Machine-learning estimates, not calculations

* diamond cubic Si, O on the Si sublattice paired with the Li-on-Si substitution at nearest-neighbour distance: ML-estimated HSE06 E_B (neutral) 2.89 eV
* ZB GaAs, nearest-neighbor pair of a H interstitial and Zr at a Ga site: ML-predicted HSE06 binding energy (positive if they attract) (between neutral defects) 1.74 eV
* polar orthorhombic HfO2, Cr_i interstitial paired with a Cu_i interstitial: ML-HSE06 binding energy (positive if they attract) (Cr_i(0) + Cu_i(+1) → Cr_i–Cu_i(+1)) 0.51 eV
* bulk 2H-MoS2, Ti on Mo's site next to interstitial F: ML-estimated HSE06 charge-conserving binding energy for Ti_Mo(-1) + F_i(-1) → Ti_Mo–F_i(-2) -0.13 eV
* α-SnO, nearest-neighbour pair of the Cu-on-Sn substitution and the Ti-on-Sn substitution: ML-predicted HSE06 binding energy (positive if they attract) (Cu_Sn(-1) + Ti_Sn(0) → Cu_Sn–Ti_Sn(-1)) 0.04 eV
* bixbyite In2O3, substitutional calcium on the indium sublattice paired with nickel replacing an indium atom: ML-HSE06 binding energy evaluated at the conduction band's bottom -0.28 eV
* tetragonal GeO2, C_O-V_O pair: ML-HSE06 binding energy with pair and constituents neutral 2.2 eV
* monoclinic ZrO2, nearest-neighbour configuration of one As atom in place of a host Zr atom and Ca at a site normally held by Zr: surrogate HSE06 pair binding energy at total charge -1 0.81 eV
* wurtzite GaN, 1NN complex of In occupying one Ga site with Lu on the Ga sublattice: estimated HSE06 energy released by the reaction In_Ga(0) + Lu_Ga(0) → In_Ga–Lu_Ga(0) -0.04 eV
* SiGe, ordered as zinc blende (the real alloy is random), nearest-neighbour configuration of substitutional N on the Si site and Ag occupying one Ge site: estimated HSE06 binding energy (positive if they attract) (Fermi level at the conduction band's bottom) 0.98 eV
* rhombohedral LaAlO3, Sr-on-La substitution as a nearest neighbour of Ti on the Al sublattice: ML-estimated HSE06 pair binding energy for a Fermi level at the conduction band's bottom 0.03 eV
* β-Si3N4, complex of silver replacing a silicon atom and titanium on the silicon site: ML-predicted HSE06 pair binding energy (Ag_Si(-3) + Ti_Si(-1) → Ag_Si–Ti_Si(-4)) -1.26 eV
* wurtzite ZnO, first-neighbour pair formed by N occupying one O site and Sb occupying one Zn site: ML-HSE06 binding energy (positive if they attract) (N_O(-1) + Sb_Zn(+1) → N_O–Sb_Zn(0)) 1.21 eV
* zinc-blende CdTe, In substituting for Cd beside B on the Cd site: surrogate HSE06 association energy for B_Cd(+1) + In_Cd(+1) → B_Cd–In_Cd(+2) -0.16 eV
* crystalline InGaZnO4, with Ga and Zn ordered in rows, Ta substituting for In with substitutional Sn on the Ga site as its nearest neighbour: ML-estimated HSE06 binding energy with pair and constituents neutral -0.47 eV
* 3C-SiC (space group F-43m), Al_C substitution paired with germanium at a silicon site: ML-HSE06 binding energy (positive if they attract) (Al_C(0) + Ge_Si(0) → Al_C–Ge_Si(0)) 0.13 eV
* α-Al2O3 (space group R-3c), one F atom in place of a host O atom directly beside the Cl_i defect: ML-estimated HSE06 binding energy (Fermi level at mid-gap) 0.76 eV
* wurtzite AlN, As on N's site next to As on N's site: surrogate HSE06 binding energy with the Fermi level at the valence band's top -0.38 eV
* rock-salt MgO, substitutional aluminum on the magnesium sublattice next to an arsenic atom occupying a magnesium site: ML-predicted HSE06 binding energy for all-neutral constituents 2.39 eV
* bulk hexagonal BN, Fe at a site normally held by B and an interstitial O atom side by side: surrogate HSE06 energy released by the reaction Fe_B(-1) + O_i(0) → Fe_B–O_i(-1) 1.97 eV
* rutile SnO2, complex of Cl replacing an O atom and a Ga atom occupying an O site: ML-predicted HSE06 pair binding energy at total charge +1 0.58 eV
* anatase TiO2 (space group I41/amd), As on Ti's site next to Mn on Ti's site: estimated HSE06 binding energy of the +4 complex 0.01 eV
* zinc-blende InP, Si on In's site next to interstitial F: surrogate HSE06 binding energy with the Fermi level at mid-gap 0.5 eV
* α-quartz SiO2, extra, interstitial Si atom beside a Na_Si substitution: ML-predicted HSE06 binding energy (Fermi level at the valence band's top) 2.96 eV